ML-r²SCAN gives SrBF3 [R3m, No. 160] an effective mass of a hole (m*_h) of 2.23 m0. ML-r²SCAN gives the (10-3) surface of Sr39Bi2Pd2Rh6 [P-1] an electron work function of 2.54 eV. ML-r²SCAN predicts that W2Si3O12 [P2_13, No. 198] has an estimated bandgap of 3.78 eV. ML-r2SCAN+rVV10 predicts that Cs2AgGdBr4F2 (110) [P-4m2, No. 115] has a specific surface energy of 0.30 J m⁻². an ML model of a dielectric-dependent hybrid+SOC predicts that the YScO3/NaNbO3 heterojunction on LaGa0.25Sc0.75O3(001) (remark: this method failed a lab check) has a barrier height for electrons going from YScO3 to NaNbO3 of -3.21 eV. ML-HSE06 gives Ir4Ge [P4/nbm, No. 125] an estimated bandgap of 0.00 eV. an ML model of a dielectric-dependent hybrid+SOC gives CaSnO3/Sr0.5Ca0.5ZrO3 on BiAl0.5Y0.5O3(001) (remark: this method failed a lab check) a barrier height for electrons going from CaSnO3 to Sr0.5Ca0.5ZrO3 of 1.21 eV. ML-HSE06 gives La6ZrO12 [R-3, No. 148] an estimated bandgap of 0.00 eV. ML-r2SCAN+rVV10 predicts that a film of 4H-CdBr2(0001) [4H polytype] on tetragonal TiAl3(112) (remark: this method failed a lab check) has a work of separation per unit area of 0.33 J m⁻². ML-PBEsol gives Sc3Sn2PtC3 (110) [Pm, No. 6] an electron work function of 3.97 eV. ML-HSE06 gives a thulium-on-zirconium substitution in ZrSb2O7 [C2/c, No. 15] (remark: further charges may be stable; 4f levels left out) an ε(+/0) − E_v of 0.39 eV. ML-r2SCAN+rVV10 with HSE06 band edges gives a tellurium-on-zirconium substitution in ordered Ti0.75Zr0.25S2 [R-3m, No. 166] (in the growth that favours it most) (remark: further charges may be stable) a defect formation energy at mid-gap of 0.68 eV. ML-r2SCAN+U+rVV10 gives K2MoICl5 [I4mm] an electron effective mass m* of 2.12 m0. ML-HSE06 gives Gd2GeO5 (10-1) [C2/c, No. 15] (from the bulk band edges) an ionisation energy of 7.83 eV. ML-r2SCAN+rVV10 predicts that 1L-BiOCl contacted by MoSi2(110) has an unrelaxed work of adhesion of 0.50 J m⁻². ML-r²SCAN predicts that a stack with a mixed oxide of technetium (50%) and vanadium (50%) between amorphous SiO2 and amorphous HfO2 (remark: a learned potential made the glass; this method failed a lab check; the HfO2 is largely crystalline) has a shift in threshold voltage of -0.220 V.